Compound, Symmetry, Case, Theory, Remark, Transition level above valence band (0/-1) [eV]
Sn2O(CN2), Pccn, In_Sn defect, ML-HSE06, further charges may be stable, 0.36
Ba2Sn, Pnma, In on Sn's site, ML-DD-RSH-CAM, further charges may be stable, 0.22
LiTaF6, R-3, Se_F defect, ML-HSE06, further charges may be stable, 5.73
SiO2, P3221, B on Si's site, ML-PBE0, further charges may be stable, 2.53
Ga3AlN4, P-43m, Fe_Al defect, ML-r²SCAN with HSE06 band edges, further charges may be stable, 3.36
SeO2, I4/m, P_Se defect, ML-r²SCAN with HSE06 band edges, further charges may be stable, 2.31
Be4Se3S, P-4m2, P_S defect, ML-r²SCAN+rVV10 with HSE06 band edges, further charges may be stable, 1.00
ZnSb2O6, P42/mnm, Li on Zn's site, ML-r²SCAN with HSE06 band edges, further charges may be stable, 0.62
NaAlSe2, I-42d, Na vacancy, ML-HSE06, further charges may be stable, 0.49
MgGa2Se2S2, R-3m, N on S's site, ML-DD-RSH-CAM, further charges may be stable, 1.11
Mg3ZnO4, P-43m, Li_Mg defect, ML-r²SCAN with HSE06 band edges, further charges may be stable, 1.75
Li3BS3, Pnma, N_S defect, ML-HSE06, further charges may be stable, 1.62
Ca2ZrTiSi2O10, P-1, Sr_Ti defect, ML-HSE06, further charges may be stable, 1.20
MgWO4, C2/m, Li on Mg's site, ML-DD-RSH-CAM, further charges may be stable, 2.61
TiO2, P6122, N_O defect, ML-r²SCAN+rVV10 with HSE06 band edges, further charges may be stable, 1.75
Bi14O16(SeO4)5, C2, C_O defect, ML-r²SCAN with HSE06 band edges, further charges may be stable, 2.37